A fitted model's guesses

[ML-r2SCAN+rVV10] Cl8CsGa2In in P-3: predicted band gap = 3.98 eV
[ML-r2SCAN with HSE06's shift] a-Se-Sb-Sn (26 at.% Sb and 11 at.% Sn, balance Se) (remark: a learned potential made the glass; this method failed a lab check): predicted Tauc gap = 1.21 eV
[ML-r2SCAN meta-GGA] Ir7NiTi5Zn2(10-14) in R-3c: work function = 4.15 eV
[ML-r2SCAN+rVV10] bilayer MnP2S6 (remark: this method failed a lab check): work of separation = 0.250 J/m²
[ML-r2SCAN meta-GGA] Y2BaSn2 in P4/mbm: shear modulus = 31.4 GPa
[ML-r2SCAN+U and HSE06] Al2FeNO6Sc2 in P63mc: electronic permittivity = 4.26
[ML-r2SCAN meta-GGA] amorphous Si96Co4 oxide (remark: a learned potential made the glass): static dielectric constant = 3.85
[ML-r2SCAN meta-GGA] CoRhScSn(100) in F-43m: work function = 3.91 eV
[ML-HSE06 hybrid DFT] Ba2FeGa3O8 in Pna21, barium interstitial (remark: further charges may be stable): transition level above valence band (+1/0) = 4.14 eV
[ML-r2SCAN meta-GGA] AgAl9La2 in R-3m: bulk modulus = 76 GPa
[ML-r2SCAN meta-GGA] Pu2PON in P3m1: formation energy = -2.09 eV per atom
[ML-HSE06+D3] Mo17PS36 in Amm2: predicted band gap = 0.08 eV